Approximate values from a learned model for materials that may not exist

Q: What does ML-DFT (r2SCAN) give for monoclinic O3 Pb1 Zn1 (C2/c)?
A: The high-frequency dielectric constant ε<sub>∞</sub> is 6.12.

Task: estimate the ML-r2SCAN and r2SCAN+rVV10 result for triclinic S2 Se2 Si1 Sr2 (P-1).
Answer: high-frequency dielectric constant ε<sub>∞</sub> 4.76

Q: What does ML-DFT (r2SCAN) give for orthorhombic Ba1 F5 Sc1 (P2<sub>1</sub>2<sub>1</sub>2<sub>1</sub>)?
A: The high-frequency dielectric constant ε<sub>∞</sub> is 2.45.

Task: estimate the ML-DFT (r2SCAN) result for Al4SiO8 (C2/m).
Answer: r2SCAN high-frequency relative permittivity 2.91

Task: estimate the ML-DFT (r2SCAN) result for wurtz-stannite Li<sub>2</sub>CdSiS<sub>4</sub>.
Answer: high-frequency dielectric constant ε<sub>∞</sub> 4.36

Task: estimate the ML-hybrid DFT (HSE06) result for rhombohedral Fe1 Ga2 In1 O6 (R-3).
Answer: high-frequency dielectric constant ε<sub>∞</sub> 4.27

Task: estimate the ML-hybrid DFT (HSE06) result for tetragonal Ag1 Al1 S2 (I4<sub>1</sub>md).
Answer: high-frequency dielectric constant ε<sub>∞</sub> 4.81

Q: What does ML-DFT (r2SCAN) give for cubic As1 Ir1 Zr1 (F-43m)?
A: The r2SCAN high-frequency relative permittivity is 17.0.

Task: estimate the ML-r2SCAN0 result for triclinic ordered K<sub>0.5</sub>Na<sub>0.5</sub>BH<sub>4</sub> (P-1).
Answer: high-frequency dielectric constant ε<sub>∞</sub> 2.26

Task: estimate the ML-hybrid DFT (HSE06) result for triclinic ordered Zn<sub>1.5</sub>Cd<sub>1.5</sub>InIrSe<sub>6</sub> (P-1).
Answer: high-frequency dielectric constant ε<sub>∞</sub> 7.84

Task: estimate the ML-DFT (r2SCAN) result for monoclinic O5 Sn1 Ti2 (P2<sub>1</sub>/c).
Answer: high-frequency dielectric constant ε<sub>∞</sub> 5.97

Task: estimate the ML-r2SCAN+U and HSE06 result for monoclinic Co1 Mg1 S6 Si2 (C2/c).
Answer: high-frequency dielectric constant ε<sub>∞</sub> 5.60

Q: What does ML-hybrid DFT (HSE06) give for Rb2MgH4 (I4/mmm)?
A: The high-frequency dielectric constant ε<sub>∞</sub> is 3.01.

Q: What does ML-DFT (r2SCAN) give for monoclinic Li<sub>3</sub>SbS<sub>3</sub> (lithium thioantimonite) (C2)?
A: The high-frequency dielectric constant ε<sub>∞</sub> is 5.08.

Task: estimate the ML-DFT (r2SCAN) result for tetragonal Ni5 Sn5 Ta4 (I-4).
Answer: high-frequency dielectric constant ε<sub>∞</sub> 21.7

Q: What does ML-hybrid DFT (HSE06) give for hexagonal Fe1 N1 O4 (P6<sub>4</sub>22)?
A: The high-frequency dielectric constant ε<sub>∞</sub> is 2.76.

Task: estimate the ML-DFT (r2SCAN) result for monoclinic K1 Np1 O5 Ti1 (C2/c).
Answer: r2SCAN high-frequency relative permittivity 4.13

Q: What does ML-hybrid DFT (HSE06) give for rhombohedral Bi1 O3 Pr1 (R3c)?
A: The high-frequency dielectric constant ε<sub>∞</sub> is 4.57.

Task: estimate the ML-DFT (r2SCAN) result for orthorhombic ordered Ba<sub>0.5</sub>Ca<sub>0.5</sub>S (Pbcm).
Answer: r2SCAN high-frequency relative permittivity 4.63

Task: estimate the ML-DFT (r2SCAN) result for monoclinic Ca2 In3 O15 Sb3 Sr1 (P2).
Answer: high-frequency dielectric constant ε<sub>∞</sub> 3.91

Q: What does ML-DFT (r2SCAN) give for rhombohedral Ag1 Br1 Ca1 Te1 (R-3m)?
A: The r2SCAN high-frequency relative permittivity is 5.27.

Task: estimate the ML-DFT (r2SCAN) result for Ta3TeIBr3F3 (P-3m1).
Answer: r2SCAN high-frequency relative permittivity 5.52

Task: estimate the ML-r2SCAN and r2SCAN+rVV10 result for monoclinic In1 Sb4 Sc1 Sr3 (C2/c).
Answer: high-frequency dielectric constant ε<sub>∞</sub> 10.4

Task: estimate the ML-DFT (r2SCAN) result for Y5Ir2O12 (C2/m).
Answer: r2SCAN high-frequency relative permittivity 7.40

Q: What does ML-DFT (r2SCAN) give for Ta2O5 (Pmmn)?
A: The r2SCAN high-frequency relative permittivity is 4.73.

Task: estimate the ML-DFT (r2SCAN) result for tetragonal Gd1 Li1 O2 (P-4m2).
Answer: r2SCAN high-frequency relative permittivity 3.80

Task: estimate the ML-hybrid DFT (HSE06) result for tetragonal Ga1 O6 Sb1 Ti1 (P-42<sub>1</sub>m).
Answer: high-frequency dielectric constant ε<sub>∞</sub> 4.50

Q: What does ML-r2SCAN and HSE06 give for monoclinic B6 Gd1 H24 Li3 (P2<sub>1</sub>/c)?
A: The high-frequency dielectric constant ε<sub>∞</sub> is 2.55.

Task: estimate the ML-DFT (r2SCAN) result for tetragonal Ag2 Cd1 S4 Ti1 (I-4).
Answer: high-frequency dielectric constant ε<sub>∞</sub> 7.27

Task: estimate the ML-r2SCAN and r2SCAN+rVV10 result for AgGaTeS (Cc).
Answer: high-frequency dielectric constant ε<sub>∞</sub> 8.1

Q: What does ML-HSEsol give for tetragonal Cl8 Na2 Sn4 Te1 (I4/m)?
A: The high-frequency dielectric constant ε<sub>∞</sub> is 4.34.

Q: What does ML-DFT (r2SCAN) give for trigonal Ag1 O8 V3 (P-3m1)?
A: The high-frequency dielectric constant ε<sub>∞</sub> is 6.43.